Approximate values from a learned model

We ran ML-r2SCAN+rVV10 on 1L-BiOBr on a Pb(100) electrode and found that its unrelaxed work of separation W$_{sep}$ is 0.27 J/m2. When 1L-PbI$_2$ on a Zn(0001) electrode is calculated with ML-r2SCAN+rVV10, the unrelaxed work of separation W$_{sep}$ is 0.26 J/m2. When monolayer SnSe2 on NiTe2 is calculated with ML-r2SCAN+rVV10, the unrelaxed work of separation W$_{sep}$ is 0.32 J/m2. When 1L-WSe$_2$ on a ZrSiTe electrode is calculated with ML-r2SCAN+rVV10, the unrelaxed work of separation W$_{sep}$ is 0.28 J/m2. We ran ML-r2SCAN+rVV10 on 1L-MoSe$_2$ on a RuO$_2$(110) electrode and found that its unrelaxed work of separation W$_{sep}$ is 0.42 J/m2. When monolayer SnS on Ti(0001) is calculated with ML-r2SCAN+rVV10, the unrelaxed work of separation W$_{sep}$ is 4.99 J/m2. When monolayer Sb2Te3 on PdBi2 is calculated with ML-r2SCAN+rVV10, the unrelaxed work of separation W$_{sep}$ is 0.37 J/m2. We ran ML-r2SCAN+rVV10 on 1L-SnSe on a HfTe$_2$ electrode and found that its unrelaxed work of separation W$_{sep}$ is 0.33 J/m2. When 1L-ZrSe$_2$ on a Sb(0001) electrode is calculated with ML-r2SCAN+rVV10, the unrelaxed work of separation W$_{sep}$ is 0.27 J/m2. When 1L-MoS$_2$ on a 1T-TaS$_2$ electrode is calculated with ML-r2SCAN+rVV10, the unrelaxed work of separation W$_{sep}$ is 0.31 J/m2. When 1L-PdSe$_2$ on a Cu(100) electrode is calculated with ML-r2SCAN+rVV10, the unrelaxed work of separation W$_{sep}$ is 2.01 J/m2. We ran ML-r2SCAN+rVV10 on 1L-BiOI on a Cd(0001) electrode and found that its unrelaxed work of separation W$_{sep}$ is 0.34 J/m2. We ran ML-r2SCAN+rVV10 on 1L-WSSe (S side down) on a ZrSiTe electrode and found that its unrelaxed work of separation W$_{sep}$ is 0.28 J/m2. We ran ML-r2SCAN+rVV10 on monolayer α-In2Se3 (tetrahedral In down) on 1T-TaS2 and found that its unrelaxed work of separation W$_{sep}$ is 0.25 J/m2. When 1L-arsenene on a 1T-TaSe$_2$ electrode is calculated with ML-r2SCAN+rVV10, the unrelaxed work of separation W$_{sep}$ is 0.28 J/m2. We ran ML-r2SCAN+rVV10 on monolayer MoS2 on Zn(10-10) and found that its unrelaxed work of separation W$_{sep}$ is 0.43 J/m2.